Estimated by a model fitted to DFT

According to estimated r2SCAN+rVV10, Immm Ti3B4(001) on Ibam Ba2ZnSb2(110) (remark: this method failed a lab check: work of separation) has an ideal work of separation of 1.01 J/m2.

At the estimated r2SCAN+rVV10 level, CuAlS2(101) with a cubic HfO2(111) overlayer shows an ideal work of separation of 1.4 J/m2.

According to estimated r2SCAN+rVV10, CaF2(110) with a TiRu(110) overlayer (remark: this method failed a lab check: work of separation) has an ideal work of separation of 0.94 J/m2.

At the estimated r2SCAN+rVV10 level, MgSc2S4(100) with an In(001) overlayer (remark: this method failed a lab check: work of separation) shows an ideal work of separation of 0.65 J/m2.

According to estimated r2SCAN+rVV10, monoclinic Ga2O3(100) with a MgGeAs2(100) overlayer has an ideal work of separation of 0.55 J/m2.

At the estimated r2SCAN+rVV10 level, P63/mmc NiSb(10-10) on P63/mmc Ti2GaN(0001) shows an ideal work of separation of 3.14 J/m2.

At the estimated r2SCAN+rVV10 level, trigonal La2O3(01-11) with a TaB(001) overlayer (remark: this method failed a lab check: work of separation) shows an ideal work of separation of 1.94 J/m2.

At the estimated r2SCAN+rVV10 level, CaSO4(001) with a Pt(100) overlayer (remark: this method failed a lab check: work of separation) shows an ideal work of separation of 0.47 J/m2.

At the estimated r2SCAN+rVV10 level, Fm-3m Al(100) on P4/mmm K2PdCl4(100) (remark: this method failed a lab check: work of separation) shows an ideal work of separation of 0.21 J/m2.

According to estimated r2SCAN+rVV10, SmRh(100) with a NbIr3(100) overlayer has an ideal work of separation of 5.06 J/m2.

According to estimated r2SCAN+rVV10, Fm-3m MgS(100) on Cmcm NaAlF4(010) has an ideal work of separation of 0.33 J/m2.

At the estimated r2SCAN+rVV10 level, NdHg(100) with a ZrW2(100) overlayer shows an ideal work of separation of 3.67 J/m2.

At the estimated r2SCAN+rVV10 level, InP(110) with a VB(001) overlayer (remark: this method failed a lab check: work of separation) shows an ideal work of separation of 2.41 J/m2.

At the estimated r2SCAN+rVV10 level, NbGe2(10-10) with a CuAu3(110) overlayer shows an ideal work of separation of 2.66 J/m2.

According to estimated r2SCAN+rVV10, CdTe(100) with a Cr3Si(110) overlayer (remark: this method failed a lab check: work of separation) has an ideal work of separation of 2.57 J/m2.

According to estimated r2SCAN+rVV10, SrY2O4(100) with a NiAl(111) overlayer (remark: this method failed a lab check: work of separation) has an ideal work of separation of 1.19 J/m2.

At the estimated r2SCAN+rVV10 level, Fd-3m ZrMo2(100) on Fm-3m CoSi2(110) shows an ideal work of separation of 4.59 J/m2.

According to estimated r2SCAN+rVV10, La2Sn2O7(100) with a HfSi2(010) overlayer (remark: this method failed a lab check: work of separation) has an ideal work of separation of 2.88 J/m2.

At the estimated r2SCAN+rVV10 level, Sr3GeO(010) with a Nb5Si3(100) overlayer (remark: this method failed a lab check: work of separation) shows an ideal work of separation of 1.7 J/m2.

According to estimated r2SCAN+rVV10, fcc Co(110) with an Ag(110) overlayer has an ideal work of separation of 2.36 J/m2.

At the estimated r2SCAN+rVV10 level, ScPd3(110) with a TiH2(112) overlayer shows an ideal work of separation of 2.76 J/m2.

According to estimated r2SCAN+rVV10, ZnGa2O4(100) with a NiO(100) overlayer has an ideal work of separation of 1.33 J/m2.

According to estimated r2SCAN+rVV10, MgSe2(100) with an AlSb(100) overlayer has an ideal work of separation of 0.96 J/m2.

According to estimated r2SCAN+rVV10, RbAlF4(100) with a 6H SiC(0001)A overlayer has an ideal work of separation of 1.05 J/m2.

At the estimated r2SCAN+rVV10 level, Pm-3m NiAl(111) on Cmcm TiSi2(001) shows an ideal work of separation of 3.48 J/m2.

At the estimated r2SCAN+rVV10 level, Fm-3m LaN(100) on R-3 BaSnF6(10-10) shows an ideal work of separation of 0.67 J/m2.

According to estimated r2SCAN+rVV10, Os(10-10) with a Ta3B2(111) overlayer has an ideal work of separation of 6.6 J/m2.

At the estimated r2SCAN+rVV10 level, cubic CdSe(110) with a FePt(101) overlayer (remark: this method failed a lab check: work of separation) shows an ideal work of separation of 1.3 J/m2.

According to estimated r2SCAN+rVV10, Hf3Te2(001) with a Mo2N(001) overlayer has an ideal work of separation of 0.95 J/m2.

At the estimated r2SCAN+rVV10 level, V5Si3(100) with a bcc W(110) overlayer shows an ideal work of separation of 5.05 J/m2.

According to estimated r2SCAN+rVV10, the PtCoO2(01−12)/Ir(001) interface (remark: this method has passed no lab check, and failed one on pairs that react) has an ideal work of separation of 3.09 J/m2.

According to estimated r2SCAN+rVV10, WN(10-10) with a PdCoO2(0001) overlayer has an ideal work of separation of 3.46 J/m2.